These calculated values have been blurred a little, so none is exact

Feᵢ migration in zinc telluride [F4̄3m] (zinc-blende, neutral, unpaired electrons: 2) was studied in approximate r2SCAN (remark: The search reached its limit of time before it had tried every likely hop, so a lower path is likelier than usual; By HSE06's final energies the form with 4 unpaired electrons is 0.06 eV lower, but its own barrier failed a test), where its migration barrier (in all three dimensions) equals 0.15 eV. Within approximate HSE06, yttrium substituting for tin paired with an oxygen vacancy (Y_Sn–V_O) in α-tin monoxide (remark: Y_Sn–v_O(+1) has rearranged away from the named sites; Y_Sn–v_O(-1) has rearranged away from the named sites; at or just beyond a band edge in HSE06) is found to have a transition level above valence band (+1/-1) of 0.72 eV. Si on Ga's site next to a vacancy of Ga in CuAu-I ordered InGaAs2 [P-4m2] (an ordered alloy) was studied in approximate HSE06 (remark: Si_Ga–v_Ga can rearrange into a lower defect; v_Ga can rearrange into a lower defect), where its binding energy (positive if they attract) (Si_Ga(+1) + v_Ga(-2) → Si_Ga–v_Ga(-1)) equals 0.7 eV. Cuᵢ migration in zirconia [P2₁/c] (monoclinic, +1 charge state) was studied in approximate r2SCAN, where its migration barrier (within the (1 0 0) plane) equals 1.97 eV. Lanthanum substituting for hafnium paired with nitrogen substituting for oxygen (La_Hf–N_O) in hafnium silicate [I4₁/amd] was studied in approximate HSE06 (remark: La_Hf–N_O(+1) has rearranged away from the named sites; the host may rearrange around La_Hf–N_O(+1); the host may rearrange around La_Hf–N_O(+3)), where its transition level above valence band (+3/+1) equals 1.4 eV. Within approximate HSE06, tin substituting for gallium paired with a hydrogen interstitial defect (Sn_Ga–Hᵢ) in monoclinic gallium oxide is found to have a binding energy (positive if they attract) (Sn_Ga(+1) + H_i(+1) → Sn_Ga–H_i(+2)) of -0.53 eV. P on Si's site next to a vacancy of Si in 4H-SiC [P63mc] was studied in approximate HSE06 (remark: P_Si–v_Si(+1) can rearrange into a lower defect; P_Si–v_Si can rearrange into a lower defect; v_Si can rearrange into a lower defect), where its binding energy (positive if they attract) (Fermi level at the valence band's top) equals -0.11 eV. Sulfur substituting for nitrogen paired with zinc substituting for gallium (S_N–Zn_Ga) in wurtzite gallium nitride [P6₃mc] was studied in approximate HSE06, where its binding energy (positive if they attract) (Fermi level at mid-gap) equals 0.8 eV. Within approximate HSE06, oxygen substituting for nitrogen paired with a hydrogen interstitial defect (O_N–Hᵢ) in wurtzite aluminum nitride is found to have a binding energy (positive if they attract) (between neutral defects) of 3.8 eV. The magnesium–vacancy pair (Mg_C–V_C) in carbon [Fd3̄m] was studied in approximate HSE06, where its transition level above valence band (+1/0) equals 0.57 eV. Al on Si's site next to interstitial Na in α-quartz SiO2 [P3221] was studied in approximate HSE06 (remark: the host may rearrange around Al_Si–Na_i(-2); some electrons of Al_Si–Na_i(-2) may be the host's own), where its transition level above valence band (0/-2) equals 8 eV. Within approximate HSE06, titanium substituting for hafnium paired with zirconium substituting for hafnium (Ti_Hf–Zr_Hf) in hafnium oxide [Pca2₁] is found to have a binding energy (positive if they attract) (Fermi level at mid-gap) of 0.39 eV.